Estimated by a model fitted to DFT

ML-estimated r2SCAN+rVV10 predicts that a tetragonal Nb₃Si(100)/C49 zirconium disilicide (010) stack has a W_sep of 4.02 J m-2. ML-estimated r2SCAN+rVV10 predicts that Cmcm SnSe(010) on P-3m1 CaMg2As2(10-11) has a W_sep of 0.56 J m-2. ML-estimated r2SCAN+rVV10 predicts that a cubic hafnium oxide (111)/tetragonal zinc fluoride (110) stack has a W_sep of 1.09 J m-2. ML-estimated r2SCAN+rVV10 predicts that Pm-3m CoAl(110) on F-43m BAs(110) (remark: this method failed a lab check: work of separation) has a W_sep of 2.46 J m-2.